ML estimates (not first-principles results).

When the (110) facet of GaNiSb (space group #216) is calculated with ML-r²SCAN+rVV10, the specific surface energy is 0.9 J/m2.

We ran ML-r2SCAN on the (12-31) facet of Pd3AsTe3 (space group #176) and found that its specific surface energy is 0.3 J/m2.

When amorphous Ca50Sb50 oxynitride with 17% N is calculated with ML-r2SCAN (remark: a learned potential made the glass), the formation energy per atom is -2.1 eV/atom.

When C6H18Si2Te (space group #15) (temperature: 300) is calculated with ML-r²SCAN+rVV10, the direction-averaged phonon thermal conductivity of the isotopically pure crystal at 300 K from the Boltzmann transport equation with r2SCAN is 1.2 W/m-K.

We ran ML-r²SCAN+rVV10 on LaPt3Se4 (space group #223) and found that its plasma energy is 2.7 eV.

We ran ML-r²SCAN+rVV10 on melt-quenched amorphous Nb0.83W0.17O2.585 (remark: a learned potential made the glass) and found that its Young's modulus (Y) is 52 GPa.

When the (0001) facet of PbY3O2Br2 (space group #156) is calculated with ML-r2SCAN, the specific surface energy is 0.1 J/m2.

We ran ML-r²SCAN+rVV10 on 2L-SnSeI3 (remark: this method failed a lab check) and found that its separation work is 0.20 J/m2.

We ran ML-r²SCAN+rVV10 on Fr4KBr5 (space group I4/m) (temperature: 300) and found that its direction-averaged phonon thermal conductivity of the isotopically pure crystal at 300 K from the Boltzmann transport equation with r2SCAN is 0.5 W/m-K.

When amorphous samarium oxide on indium arsenide is calculated with ML-r²SCAN with hybrid band edges (remark: a learned potential made the glass; this method failed a lab check; 4f levels left out), the electron tunneling barrier is 2.9 eV.

We ran ML-r²SCAN+rVV10 on melt-quenched amorphous Zr0.46La0.21Si0.17Ba0.16OxNy (N/(N+O) = 0.29) (remark: a learned potential made the glass) and found that its Young's modulus (Y) is 91 GPa.

When the cobalt(0001)/lithium gallate (100) interface is calculated with ML-r²SCAN+rVV10 with HSE06 band edges, the barrier height Φ_Bn is 1.7 eV.

When the (010) facet of CdAl2SiN4 (space group #62) is calculated with ML-r²SCAN+rVV10, the specific surface energy is 2.1 J/m2.

When the scandium phosphide/Ga2AsP(001) interface is calculated with ML-r2SCAN, the interfacial energy γ is 0.9 J/m2.

When MgGa5Cu2Te5As3 (space group #29) is calculated with ML-GW (G0W0@r²SCAN), the estimated band gap E_g is 1.0 eV.

When LaSn2F11 (space group #140) is calculated with ML-r2SCAN, the average electron effective mass is 0.7 mₑ.

When F-43m CdS(110) on Pnma CaSc2O4(001) is calculated with ML-r²SCAN+rVV10 (remark: this method failed a lab check), the interface separation energy is 0.8 J/m2.

We ran ML-r²SCAN+rVV10 on the (001) facet of Tm(OLi)2Cl (space group #11) (from the bulk band edges) (remark: 4f levels left out) and found that its IP is 6.7 eV.

We ran ML-r2SCAN on Si2O3Cl2 (space group #5) and found that its static relative permittivity is 3.6.

When CaMg2Ag2Sn2 (space group R-3m) is calculated with ML-HSE06, the estimated band gap E_g is 0.0 eV.

We ran ML-r²SCAN+U on NaSr3MnCrO8 (space group #1) and found that its effective mass (holes) is 8 mₑ.

When the (001) surface of TaSiP (space group Pnma) is calculated with ML-r2SCAN, the work function φ is 5.2 eV.

We ran ML-r²SCAN+rVV10 on strontium tungstate (112)/ScAl3C3(0001) (remark: this method failed a lab check) and found that its interface separation energy is 1.2 J/m2.

When Ti-Al-La-O glass (cation ratio Ti:Al:La = 61:23:16) is calculated with ML-r²SCAN+rVV10 (remark: a learned potential made the glass), the gravimetric density is 4.3 g/cm^3.

When amorphous Al52Mg42La6 oxide is calculated with ML-r²SCAN+rVV10 (remark: a learned potential made the glass), the Young's modulus (Y) is 127 GPa.

We ran ML-PBEsol on TaMo3C4 (space group #65) and found that its compression modulus is 355 GPa.

When Co6V2Pt (space group #164) is calculated with ML-r2SCAN, the ΔE_f is -0.1 eV/atom.

When P63/mmc MoTe2(0001) on P63/mmc LaSeF(0001) is calculated with ML-r²SCAN+rVV10 with HSE06 band edges, the band offset VBM(MoTe2) − VBM(LaSeF) is -0.3 eV.

When KPaO3 (space group #221) is calculated with ML-r2SCAN, the ε_∞ (r2SCAN) is 4.0.

We ran ML-r²SCAN+rVV10 on melt-quenched amorphous Ge9Se52Te39 (remark: a learned potential made the glass) and found that its Young's modulus (Y) is 16 GPa.

When ZnInGaTe2S2 (space group C2) is calculated with ML-r²SCAN+rVV10, the compression modulus is 39 GPa.

We ran ML-r2SCAN on a dilute La solute in Ir (space group Fm-3m) and found that its solution energy relative to the elemental solute is 1.8 eV.